Surrogate-model predictions

compound & symmetry & system & functional & result \\
\hline
Y2O3 & Ia-3 & chlorine migration by the interstitial mechanism, bixbyite, charge +1 & surrogate r2SCAN & hopping barrier for long-range diffusion 1.66 eV \\
SiC & - & -1 state of S on the C site paired with a C vacancy, 3C & ML-estimated HSE06 & diffusion barrier 3.96 eV \\
HfSiO4 & I41/amd & +1 state of the P_O–V_O complex, zircon-type & ML-r2SCAN & migration barrier 2.53 eV \\
Al2O3 & R-3c & Ba migration by the interstitial mechanism, corundum, charge +2 & ML-r2SCAN & migration energy 3.37 eV \\
monoclinic ZrO2 & - & diffusion of interstitial vanadium, q = +1 & surrogate HSE & migration barrier 2.71 eV \\
AlN & P63mc & Pt migration by the interstitial mechanism, wurtzite, charge +1 & surrogate r2SCAN & hopping barrier for long-range diffusion 1.13 eV \\
zinc-blende ZnSe & - & Si_Zn + V_Zn complex with charge -2 & surrogate HSE06 & migration barrier 1.75 eV \\
BAs & F-43m & interstitial Si diffusion, zinc-blende, charge +4 & ML-HSE06 & rate-limiting migration barrier 2.58 eV \\
diamond & - & Fe_C–V_C pair, q = +2 & ML-HSE06 & activation energy for migration 8.36 eV \\
Si2N2O & Cmc21 & vacancy-mediated C_N (V_N partner) with charge +2, orthorhombic & ML-r2SCAN & diffusion barrier 3.82 eV \\
Pt & Fm-3m & Cr migration by the vacancy mechanism, fcc, on Pt's site, paired with a vacancy of Pt & surrogate r2SCAN & hopping barrier for long-range diffusion 1.25 eV \\
MgO & Fm-3m & Mg-site Nb with an adjacent Mg vacancy with charge +1, rock-salt & ML-estimated r2SCAN & energy barrier for diffusion (excluding formation) 3.55 eV \\
anatase TiO2 & - & substitutional I on the O sublattice diffusing with a O vacancy in charge state +3 & ML-estimated r2SCAN & migration energy 2.23 eV \\
cubic BN & - & interstitial Co atoms with charge +1 & ML-HSE06 & hopping barrier for long-range diffusion 1.74 eV \\
fluorite-type CoSi2 & - & substitutional C on the Co sublattice diffusing with a Co vacancy & surrogate r2SCAN & migration barrier 2.82 eV \\
fluorite CaF2 & - & interstitial Zr with charge +4 & ML-estimated HSE06 & diffusion barrier 2.92 eV \\
ZnO & - & +3 state of interstitial Pd atoms, wurtzite & estimated r2SCAN & kinetic barrier to long-range diffusion 0.94 eV \\
zinc-blende aluminium arsenide & F-43m & interstitial vanadium diffusion, singly negative & ML-r2SCAN & migration barrier 1.3 eV \\
NiSi & - & Ge_Ni + V_Ni complex, orthorhombic & ML-predicted r2SCAN & rate-limiting migration barrier 2.4 eV \\
CdTe & - & interstitial S atom [+1], zinc-blende & estimated r2SCAN & rate-limiting migration barrier 0.75 eV \\
ZrSiO4 & I41/amd & As on the O site paired with a O vacancy with charge +1, zircon-type & ML-r2SCAN & kinetic barrier to long-range diffusion 2.75 eV \\
TiSi2 & Fddd & Ca migration by the vacancy mechanism, C54, on Si's site, paired with a vacancy of Si & ML-estimated r2SCAN & migration energy 1.89 eV \\
garnet Y3Al5O12 & - & Se interstitial in charge state 0 & ML-r2SCAN & migration energy 0.78 eV \\
monoclinic HfO2 & - & N interstitial carrying total charge -3 & ML-predicted HSE06 & long-range migration barrier 2.32 eV \\